Estimates from a network trained on simulations for real and hypothetical materials (not first-principles results).

Calculations on NaY(SO4)2 in P21/m with ML-HSE06 yield an electronic contribution to the dielectric constant of 2.47.

Calculations on Pd4Pt2Cu3 in C2/m with ML-r2SCAN yield an ωp of 4.17 eV.

With ML-r2SCAN, we obtain for Mg2Ni3P in R-3m an estimated electronic band gap of 0.00 eV.

Calculations on GaAlP2 in P-4m2 with ML-r2SCAN+rVV10 (remark: without LO-TO splitting) yield a highest Γ-point phonon frequency of 446 1/cm.

Calculations on the (10-14) facet of Mg2NiB3 in R-3m with ML-r2SCAN yield a work function φ of 3.94 eV.

With ML-r2SCAN with hybrid band edges, we obtain for amorphous Sr0.8Be0.2O1 on GaN (remark: a learned potential made the glass; this method failed a lab check) a conduction band offset (insulator relative to the semiconductor) of 1.25 eV.

With ML-r2SCAN, we obtain for MgCd3Sn2P4Se2 in I-4m2 an electronic contribution to the dielectric constant of 8.4.

With ML-r2SCAN, we obtain for amorphous (In2O3)0.6(Ta2O5)0.4 (remark: a learned potential made the glass) an εs of 17.9.

With ML-r2SCAN, we obtain for SrCa2AlN3 in P2_1/c (remark: without LO-TO splitting) a highest Γ-point phonon frequency of 696 1/cm.

With ML-r2SCAN, we obtain for a neutral barium vacancy (V_Ba) in BaPPdAg5 in Imm2 (Ba-rich regime) an E_f of 3.69 eV.

Calculations on a neutral phosphorus vacancy (V_P) in Sc4TiP5 in P6_3/mmc (P-rich regime) with ML-r2SCAN yield an E_f of 3.12 eV.

Calculations on amorphous SiO2/HfO2 with an oxide layer of 50% B and 50% Sc with ML-r2SCAN (remark: a learned potential made the glass; this method failed a lab check; the HfO2 is largely crystalline) yield a Vth shift of -0.173 V.

Calculations on the ML TiS3/Re(0001) interface with ML-r2SCAN+rVV10 with HSE06 band edges (remark: this method failed a lab check) yield a Schottky barrier to the conduction band of 0.02 eV.

Calculations on a dilute Rh impurity in body-centered cubic columbium with ML-r2SCAN yield a solution energy referenced to the solute's elemental chemical potential of -1.41 eV.

Calculations on the C54-type TiSi2(111)/V(110) interface with ML-r2SCAN+rVV10 (remark: this method failed a lab check) yield a W_sep of 4.35 J/m2.

With ML-r2SCAN, we obtain for amorphous Co56B31In13 (remark: a learned potential made the glass) a mass density (ρ) of 7.95 g/cm³.